Calculated results with some random noise added

- 2H-WSe2 [P63/mmc], H_i–H_i center: approximate HSE06 E_b (H_i^{×} + H_i^{×} → (H_i–H_i)^{×}, energy released on pairing) 2.15 eV
- monoclinic HfO2 [P21/c], V_O–V_O center: approximate HSE06 (+1/0) CTL above the VBM 3.94 eV
- AlN, V_Al–V_N center: approximate HSE06 (remark: v_Al can rearrange into a lower defect) E_b (neutral pair from neutral constituents, energy released on pairing) 5.58 eV
- α-quartz GeO2, interstitial Cr (Cr_i) diffusion, 2+ charge state, unpaired electrons: 4: approximate r2SCAN barrier to migration in the [0 0 1] direction 0.47 eV
- Si, In_Si–Cr_i center: approximate HSE06 E_b (In_Si′ + Cr_i^{•} → (In_Si–Cr_i)^{×}, energy released on pairing) -0.03 eV
- 4H-SiC, Cl_C–O_i center: approximate HSE06 (+3/+1) CTL above the VBM 0.27 eV
- Y3Al5O12 [Ia-3d], Pd migration by the interstitial mechanism, garnet, charge +2: approximate r2SCAN ΔE_m for 3D migration 1.42 eV
- GaN, As_N–F_i center: approximate HSE06 (remark: As_N–F_i can rearrange into a lower defect; F_i can rearrange into a lower defect) E_b (Fermi energy at the conduction band edge, energy released on pairing) -0.37 eV
- zinc blende Si0.5Ge0.5, V_Si, ordered alloy: approximate HSE06 (+1/0) CTL above the VBM -0.02 eV
- alpha-Al2O3, Cl_O–V_O center: approximate HSE06 (remark: the host may rearrange around Cl_O–v_O(-2); a lower state of Cl_O–v_O(-2) may be missing; the host may rearrange around Cl_O(-1)) E_b (Fermi energy at the conduction band edge, energy released on pairing) 1.8 eV
- monoclinic ZrO2 [P21/c], Y on Zr's site next to a vacancy of O: approximate HSE06 E_b (Y_Zr′ + V_O^{×} → (Y_Zr–V_O)′, energy released on pairing) -0.47 eV
- diamond (C), Be_C–N_C center: approximate HSE06 E_b (Be_C′′ + N_C^{•} → (Be_C–N_C)′, energy released on pairing) 4.45 eV
- hexagonal La2O3, F_O–Zr_La center: approximate HSE06 (0/−1) CTL above the VBM 4.38 eV
- zinc blende BAs, interstitial Ge (Ge_i) diffusion, 2+ charge state: approximate r2SCAN (remark: In r2SCAN a form with the displaced host atom further from the guest, or the host further rearranged, lies up to 0.7 eV below the lowest compact form) ΔE_m for 3D migration 1.89 eV
- bulk 2H-WS2, interstitial H (H_i) diffusion, 1+ charge state: approximate r2SCAN migration barrier in the (0 0 1) plane 0.26 eV
- ordered Hf0.5Zr0.5O2 [Pc], W_Hf–O_i center, ordered alloy: approximate HSE06 E_b (W_Hf^{••} + O_i^{×} → (W_Hf–O_i)^{••}, energy released on pairing) 0.25 eV